Machine-learning estimates, not calculations

| Formula | Space group | System | Functional | Result |
|---|---|---|---|---|
| 4H-CSi | - | Pt incorporated on the C sublattice next to the vanadium interstitial | ML-estimated HSE06 | binding energy (positive if they attract) (between neutral defects) 2.27 eV |
| hafnon (HfO4Si) | - | nearest-neighbor Be_Si–Sr_Si pair | ML-HSE06 | binding energy (positive if they attract) (Be_Si(-2) + Sr_Si(-2) → Be_Si–Sr_Si(-4)) -1.08 eV |
| cubic C | Fd-3m, No. 227 | nearest-neighbor Ag_C–V_C pair | surrogate HSE06 | binding energy (positive if they attract) (Ag_C(-1) + v_C(0) → Ag_C–v_C(-1)) 9.58 eV |
| monoclinic ordered Hf0.5Zr0.5O2 | Pc, No. 7 | nearest-neighbor Ba_Hf–Ga_Hf pair, long-range-ordered alloy | ML-estimated HSE06 | binding energy (positive if they attract) (Ba_Hf(0) + Ga_Hf(0) → Ba_Hf–Ga_Hf(0)) 1.39 eV |